In place of calculations or measurements, all entries below give a machine-learned model's estimate of what the named method would yield. Some random noise has been added.

For a single Ag interstitial located at the Si(001)/Ti3Sb boundary (remark: an idealized interface), we find the ML-estimated r2SCAN energy of segregation (dopant at the optimal interface site minus dopant in the semiconductor) to be -1.45 eV.
The ML-estimated r2SCAN result for the relaxed film-substrate work of separation of an interface holding 0.62 ML of F between NiAl(110) and B-ended aluminium diboride-type ZrB2(0001) (remark: not checked against measurements) is 0.9 J/m2.
Evaluating the defect binding energy (pair and separate parts all uncharged, positive means bound) for one P atom in place of a host Ti atom and C substituting for O side by side in tetragonal SrTiO3 with ML-estimated HSE06 gives about 3.12 eV.
Question: For the interface between Ir(111) and Ru-ended caesium chloride-type RuSi(111) containing 11.4 atoms/nm² of O (remark: not checked against measurements), what is the interfacial work of separation in ML-estimated r2SCAN? Answer: 1.0 J/m².
The short answer is that the ML-estimated r2SCAN interfacial work of separation (both surfaces relaxed, impurity retained by the one that binds it more strongly) for TaSi2(10-11) (C40 structure) coated with Sn(100), with 9.9e14 Mn atoms per square centimetre at the boundary (remark: not checked against measurements) is about 2.39 J/m2.
